Zr4BiTePd18 (space group P4/mmm) was studied in ML-DFT-r2SCAN, where its C44 equals 74.5 GPa.

Within ML-r2SCAN+rVV10, Ba2USrS5 (space group Cmc21) is found to have a C44 of 21.5 GPa.

MnZrSe3 (space group P-31m) was studied in ML-r2SCAN+rVV10, where its C44 equals 25.6 GPa.

Within ML-DFT-r2SCAN, Hf3NbPt6Rh2 (space group P63mc) is found to have a C44 of 87.3 GPa.

Within ML-DFT-r2SCAN, Ag3NiNbO5 (space group C2/m) is found to have a C44 of 8.3 GPa.

Within ML-DFT-r2SCAN, ordered Y2Te0.5Se2.5 (space group C2/m) is found to have a C44 of 23.0 GPa.

Within ML-DFT-r2SCAN, RhRu2Al3 (space group Cmmm) is found to have a C44 of 130.5 GPa.

Nb3Rh2PtZn3 (space group P-62m) was studied in ML-DFT-r2SCAN, where its C44 equals 76.0 GPa.